Estimates, from a fitted model

# ML-estimated volume per atom [Å³]; ML-estimated linear expansion coefficient [10⁻⁶ K⁻¹]; ML-estimated polycrystalline bulk modulus [GPa]; ML-estimated formation enthalpy [eV/atom]; ML-estimated total thermal conductivity [W/(m K)]
Na<sub>3</sub>Zn<sub>4</sub>SiBS<sub>9</sub>: 20.4 15.0 46.2 -1.08 1.10
KAsH<sub>3</sub>O<sub>4</sub>F: 12.28 24.9 28.1 -1.57 1.23
Ag<sub>6</sub>CN: 15.94 18.7 89 0.47 4.54
ZnBiVO<sub>5</sub> (zinc bismuth vanadium oxide) [Pna2<sub>1</sub>, no. 33]: 13.63 9.3 66 -1.93 1.57
NaLaNiWO6: 11.86 11.8 136 -2.50 2.35
Ga<sub>2</sub>CuH<sub>4</sub>O<sub>2</sub>F<sub>8</sub>: 10.03 15.2 43.0 -2.14 2.60
Pr5P2S9Cl3: 23.9 14.1 50 -1.83 1.06
Gd-In-Hf compound Gd<sub>3</sub>InHf: 28.6 10.8 54 -0.36 2.86
Fe2Sr2As3: 22.1 14.9 61 -0.78 2.34
YbGe<sub>2</sub> (ytterbium germanide): 20.8 15.7 69 -0.61 14.2
Pt<sub>5</sub>AuGe (platinum gold germanide) [P4/mmm, no. 123]: 15.38 10.3 233 -0.16 18.4
Mn<sub>8</sub>CuAs<sub>2</sub>Mo: 13.64 16.6 114 -0.16 5.9
TeH<sub>7</sub>IO<sub>10</sub>: 10.29 26.9 24.4 -0.81 1.32
NaSrPO<sub>4</sub>: 12.79 16.3 72 -3.00 2.03
BaV<sub>2</sub>Fe<sub>2</sub>O<sub>8</sub>F<sub>2</sub>: 13.56 8.7 70 -2.50 2.38
CdGe<sub>3</sub>H<sub>6</sub>O<sub>6</sub>: 11.97 17.2 28.0 -1.05 1.56
Rb<sub>2</sub>Na<sub>14</sub>Tb<sub>3</sub>O<sub>14</sub> (rubidium sodium terbium oxide): 14.99 21.4 61 -2.14 2.00
BaMn(PO<sub>4</sub>)<sub>2</sub>: 13.00 9.7 68 -2.63 2.97
V0.8Fe0.33Se2Cl0.2: 21.0 15.0 40.9 -0.73 1.58
Ca<sub>6</sub>S<sub>23</sub> (calcium sulfide): 23.2 16.4 31.7 -1.02 1.87
NaGaSi<sub>3</sub>O<sub>8</sub>: 12.93 9.6 59 -2.90 2.36
WS2N3Cl7O: 22.9 31.4 12.1 -0.38 1.20
Zr-In compound ZrIn: 21.9 10.5 94 -0.44 27.3
Ag<sub>4</sub>H<sub>6</sub>As<sub>6</sub>I<sub>4.7</sub>Br<sub>0.3</sub>NO<sub>2</sub>: 22.5 24.3 17.0 -0.33 0.492